Approximate values from a learned model for known or invented materials (not calculations):

Task: estimate the ML-DFT-r2SCAN result for Hg3S2F2 in P21/c (at 300 K).
Answer: median free path ℓ of the phonons that carry heat 7.7 nm

Q: What does ML-r2SCAN+rVV10 give for RbDySe2 in I41/a (at 300 K)?
A: The median free path ℓ of the phonons that carry heat is 20.6 nm.

Task: estimate the ML-DFT-r2SCAN result for Sn2Be2Sb3P in C2 (at T = 300 K).
Answer: median free path ℓ of the phonons that carry heat 283 nm

Task: estimate the ML-DFT-r2SCAN result for GaFe2Ti2Sb in I-42d (at T = 300 K).
Answer: median free path ℓ of the phonons that carry heat 68 nm

Q: What does ML-DFT-r2SCAN give for Gd5Al3O12 in I2_12_12_1 (at T = 300 K)?
A: The median free path ℓ of the phonons that carry heat is 102 nm.

Task: estimate the ML-r2SCAN+U result for Co2Ti3Rb3F21 in P1 (at T = 300 K).
Answer: median free path ℓ of the phonons that carry heat 2.17 nm

Task: estimate the ML-DFT-r2SCAN result for Li3Ca3CdTeF15 in Pnma (at 300 K).
Answer: median free path ℓ of the phonons that carry heat 10.4 nm

Q: What does ML-r2SCAN+rVV10 give for Ag2HfS3 in C2/m (at 300 K)?
A: The median free path ℓ of the phonons that carry heat is 5.5 nm.